{"formula": "Pb2O3 (100) with a NaF (100) overlayer", "xc": "ML-r²SCAN+rVV10 with HSE06 band edges", "valence band offset ΔE_v (positive if lower in Pb2O3) [eV]": -2.75}
{"formula": "P-4m2 AlGaAs2(112) [zincblende (110)] on I41/amd CaCrO4(100)", "xc": "ML-r²SCAN+rVV10 with HSE06 band edges", "valence band offset ΔE_v (positive if lower in CaCrO4) [eV]": 3.29}